| Crystal | Space group | Method | Photovoltaic efficiency limit of a 0.5 μm film from direct optical transitions [%] |
|---|---|---|---|
| H$_{19}$C$_{17}$BrN$_{10}$O$_{6}$ | P-4m2, no. 115 | ML-r2SCAN+rVV10 shifted to the HSE06 gap | 0.4 |
| RbNaSr$_{2}$SbAs | P4mm, no. 99 | ML-r2SCAN shifted to the HSE06 gap + SOC | 25.9 |
| C12H10N2O7Sn2Zn2 | P-1 | ML-r2SCAN+rVV10 shifted to the HSE06 gap | 1.3 |
| LaY$_{3}$Pt$_{4}$O$_{14}$ | Fd-3m, no. 227 | ML-r2SCAN shifted to the HSE06 gap | 1.1 |
| TlNaPu$_{2}$Cl$_{8}$ | P2/m, no. 10 | ML-r2SCAN+rVV10 shifted to the HSE06 gap | 0.3 |
| Fr$_{5}$Cs$_{4}$Rb$_{6}$Ag$_{15}$P$_{10}$ | P2$_{1}$/c, no. 14 | ML-r2SCAN+rVV10 shifted to the HSE06 gap | 24.3 |
| C7H3N3O4 | Pbcn | ML-r2SCAN+rVV10 shifted to the HSE06 gap | 2.5 |
| NaNd$_{3}$GeS$_{7}$ | P6$_{3}$, no. 173 | ML-r2SCAN shifted to the HSE06 gap | 2.0 |
| CuAuF$_{5}$ | C2/c, no. 15 | ML-r2SCAN+U shifted to the HSE06 gap | 0.6 |
| Al$_{3}$CrO$_{6}$ | Pc, no. 7 | ML-r2SCAN+U shifted to the HSE06 gap | 0.0 |
| Ra$_{2}$YBi$_{3}$B$_{4}$O$_{14}$ | P-1, no. 2 | ML-r2SCAN+rVV10 shifted to the HSE06 gap | 0.0 |
| CoFeO$_{3}$ | R-3, no. 148 | ML-r2SCAN shifted to the HSE06 gap | 3.1 |
| BaMnGe$_{2}$S$_{6}$ | C2/c, no. 15 | ML-r2SCAN shifted to the HSE06 gap | 6.6 |
| Bi$_{2}$MgS$_{4}$ | C2/m, no. 12 | ML-r2SCAN shifted to the HSE06 gap + SOC | 21.7 |
| FeLu$_{2}$PdO$_{6}$ | R3, no. 146 | ML-r2SCAN shifted to the HSE06 gap | 21.9 |
| Li$_{3}$GdAs$_{2}$ | P-3m1, no. 164 | ML-r2SCAN shifted to the HSE06 gap | 7.9 |